Q: What does ML-r²SCAN+U give for Mg2Cd3Ti5O15 (Cc)?
A: The electronic permittivity is 5.04.

Task: estimate the ML-r²SCAN and r²SCAN+rVV10 result for tetragonal Cu2FeGaS4 (I-42m).
Answer: electronic permittivity 10.6

Q: What does ML-r²SCAN give for monoclinic TlGeF3 (P21/m)?
A: The electronic permittivity by r2SCAN is 3.22.

Task: estimate the ML-HSE06 result for monoclinic LaV2O6 (Cm).
Answer: electronic permittivity 4.79